## amorphous Sb14Ga6Se70S10
ML-r²SCAN+D3 results
remark: a learned potential made the glass
estimated band gap excluding tail states: 1.2 eV